Estimates, from a fitted model

# ML-estimated dielectric constant; ML-estimated bulk modulus [GPa]; ML-estimated CTE [10⁻⁶/K]
F3I, 5.3 13 35
Cs₀.₅Rb₀.₅Br, 5.8 14 43
Sr₃YNb₃O₁₂, 35.4 120 11
LaYMg₂As₂O₂, 20.5 79 12
Dy₂Sc₆Se₃S₉, 19.2 69 10
La₂Si₂Sn₂O₁₁, 12.8 130 6.2
Cd₀.₀₄Mg₀.₉₆O, 10.6 160 11
CGe, 10.1 200 3.4
Sr₂LaSbO₆, 17.8 130 9
Ca₃CoTa₂O₉, 23.8 160 10
Ca₂Sb₂Se₇, 21.9 33 16
Ni(PO3)2 (P-31m), 6.5 100 10
CoO₄Sr₃, 13.4 100 13
melilite-type Sr₂CuSi₂O₇, 8.0 100 9
Ca2ZnSi2S7, 10.1 50 12
Cs₂CuF₄, 6.4 27 24
Mo₄H₈N₂S₁₃, 8.1 18 23
Al₁.₆Ga₀.₄FeO₄, 10.7 210 5.8
Ba₃Sr₂Ta₄S₁₅, 36.6 51 15
SbF5, 4.89 14 26
Rb₃LaW₂O₉, 12.8 53 16
Ti₀.₃Sn₀.₇PbO₃, 328 110 9
BaGeSO₆, 8.7 79 11
Fe1.57Ti0.43O3, 25.0 190 10